Ba2Ge3RuO10 in P21 by ML-DD-r2SCANH with spin-orbit coupling -> energy by which the lowest direct gap exceeds the band gap with the DD-r2SCANH functional 0.018 eV
V₂InLi₃O₈ in R3, No. 146 by ML-DD-r2SCANH with spin-orbit coupling -> energy by which the lowest direct gap exceeds the band gap with the DD-r2SCANH functional 0.065 eV
Cu3HgCl3 in C2/m by ML-DD-r2SCANH with spin-orbit coupling -> energy by which the lowest direct gap exceeds the band gap with the DD-r2SCANH functional 0.141 eV
ReThHf₂La₂K₂O₁₃ in P1̄, No. 2 by ML-DD-r2SCANH with spin-orbit coupling -> energy by which the lowest direct gap exceeds the band gap with the DD-r2SCANH functional 0.032 eV